Values estimated by a neural network for possibly hypothetical materials (not calculations)

Task: estimate the ML model of a learned potential result for a-SnO<sub>2</sub>–MgO–Ta<sub>2</sub>O<sub>5</sub> (63.2 mol% SnO<sub>2</sub>, 31.6 mol% MgO, 5.3 mol% Ta<sub>2</sub>O<sub>5</sub>).
Answer: mass per unit volume 4.7 g/cm3

Task: estimate the ML model of a learned potential result for a-Ta<sub>2</sub>O<sub>5</sub>-SiO<sub>2</sub>-TiO<sub>2</sub> (molar ratio 65.3:23.1:11.6).
Answer: mass per unit volume 5.7 g/cm3